Ca₄Bi₂O(001)/tetragonal PbTiO₃(100) interface; ML-r²SCAN+rVV10 with HSE06 band edges; conduction offset (film less substrate): 1.3 eV
Bi₂Te₃(0001)/La₂Hf₂O₇(110) interface; ML-r²SCAN+rVV10 with HSE06 band edges; conduction offset (film less substrate): -4.3 eV
P-4m2 InGaP2(112) [zincblende (110)] on Pm-3m BaSnO3(110); ML-r²SCAN+rVV10 with HSE06 band edges; conduction offset (film less substrate): 2.0 eV
Cu₃TaTe₄(100)/Ba₄Ta₂O₉(101̄0) interface; ML-r²SCAN+rVV10 with HSE06 band edges; conduction offset (film less substrate): -2.6 eV
Bi₂SiO₅(100)/BaAu₂P₄(001) interface; ML-r²SCAN+rVV10 with HSE06 band edges; conduction offset (film less substrate): 0.3 eV
F-43m NbFeSb(100) on R3m InGaZnO4(11-20); ML-r²SCAN+rVV10 with HSE06 band edges; conduction offset (film less substrate): 0.5 eV
NaErS₂(0001)/Si(111) interface; ML-r²SCAN+rVV10 with HSE06 band edges (remark: 4f levels left out); conduction offset (film less substrate): 2.1 eV
InGaZnO₄(112̄0)/BaSiO₃(001) interface; ML-r²SCAN+rVV10 with HSE06 band edges; conduction offset (film less substrate): -2.7 eV
Fm-3m K2SnCl6(110) on F-43m CdS(110); ML-r²SCAN+rVV10 with HSE06 band edges; conduction offset (film less substrate): -0.4 eV
SrZnF₄(001)/ZnTe(100) interface; ML-r²SCAN+rVV10 with HSE06 band edges; conduction offset (film less substrate): 0.1 eV
NaInSe₂(011̄2)/PbI₂(0001) [4H polytype] interface; ML-r²SCAN+rVV10 with HSE06 band edges; conduction offset (film less substrate): 0.2 eV
MgSiAs₂(101)/CsCl(100) interface; ML-r²SCAN+rVV10 with HSE06 band edges; conduction offset (film less substrate): -1.4 eV
Te₄O₉(0001)/trigonal SiO₂(101̄0) interface, coincidence cell 4; ML-r²SCAN+rVV10 with HSE06 band edges; conduction offset (film less substrate): -2.7 eV
ZrMo₂O₈(001)/CdTe(110) interface; ML-r²SCAN+rVV10 with HSE06 band edges; conduction offset (film less substrate): -0.4 eV
Sr₃Ti₂O₇(001)/TiS₃(001) interface; ML-r²SCAN+rVV10 with HSE06 band edges; conduction offset (film less substrate): 2.6 eV
Fm-3m CeO2(111) on P42/nmc HfO2(100), fit 2; ML-r²SCAN+rVV10 with HSE06 band edges; conduction offset (film less substrate): -3.1 eV
Fm-3m NaBr(100) on P21/m Zn3Mo2O9(001); ML-r²SCAN+rVV10 with HSE06 band edges; conduction offset (film less substrate): 1.3 eV
SrO(100)/LiCoO₂(0001) interface, coincidence cell 2; ML-r²SCAN+rVV10 with HSE06 band edges; conduction offset (film less substrate): 0.7 eV
rhombohedral InSe(0001)/LuN(100) interface; ML-r²SCAN+rVV10 with HSE06 band edges; conduction offset (film less substrate): -1.1 eV
Pb₂OClF(010)/NdAlO₃(101̄4) interface; ML-r²SCAN+rVV10 with HSE06 band edges (remark: 4f levels left out); conduction offset (film less substrate): -1.9 eV
Ca₃SiO(100)/AlSb(110) interface; ML-r²SCAN+rVV10 with HSE06 band edges; conduction offset (film less substrate): -0.2 eV
Ho₂O₃(110)/orthorhombic antiperovskite Ba₃SiO(010) interface; ML-r²SCAN+rVV10 with HSE06 band edges (remark: 4f levels left out); conduction offset (film less substrate): 1.0 eV
La₂Hf₂O₇(110)/Na₂O(110) interface; ML-r²SCAN+rVV10 with HSE06 band edges; conduction offset (film less substrate): 1.6 eV
CuAlS₂(101)/BAs(110) interface; ML-r²SCAN+rVV10 with HSE06 band edges; conduction offset (film less substrate): 0.3 eV